Estimates from a network trained on simulations for real and hypothetical materials:

| crystal | space group | functional | result |
|---|---|---|---|
| ZnAl2SiN4 | Pnma | ML-DFT-r2SCAN | bulk elastic modulus 208 GPa |
| Zr4AlC2S | P-6m2 | ML-DFT-r2SCAN | electron-phonon resistivity at 300 K 26.0 μΩ·cm |